Approximate values: calculated results with some random noise added.

For the ΔE_v (film relative to the substrate) of P41212 TeO2(100) on I-42m Zr3GeO8(001), approximate r2SCAN+rVV10 with HSE06 band edges yields 1.92 eV.
The approximate r2SCAN+rVV10 with HSE06 band edges ΔE_v (film relative to the substrate) for the monoclinic La2Si2O7(011)/monoclinic TaON(100) heterojunction is about 0.45 eV.
Next is the SnSe(100) [Pnma]/rhombohedral BaNiF6(11-20) heterojunction, where approximate r2SCAN+rVV10 with HSE06 band edges puts the ΔE_v (film relative to the substrate) at 3.82 eV.
Checked the approximate r2SCAN+rVV10 with HSE06 band edges ΔE_v (film relative to the substrate) for I-42d AgInSe2(110) on I41/amd CaCrO4(101) and got 2.1 eV.
For C2/m BaBiO3(111) on Fm-3m SnTe(110), we find the approximate r2SCAN+rVV10 with HSE06 band edges ΔE_v (film relative to the substrate) to be about -0.80 eV.
The short answer is that the approximate r2SCAN+rVV10 with HSE06 band edges ΔE_v (film relative to the substrate) for R-3m CdCN2(01-12) on Pm-3m SrTiO3(100) is about 1.69 eV.
Q: What is the approximate r2SCAN+rVV10 with HSE06 band edges ΔE_v (film relative to the substrate) for the orthorhombic SrZrO3(010)/monoclinic As2Se3(010) heterojunction? A: about -1.15 eV.
